Ca2ReN [P63/mmc] | ML-r2SCAN | bulk modulus: 60 GPa
Re(0001)/GaSe monolayer junction | ML-r2SCAN+rVV10 with HSE06 band edges (remark: this method failed a lab check) | electron barrier: 0.74 eV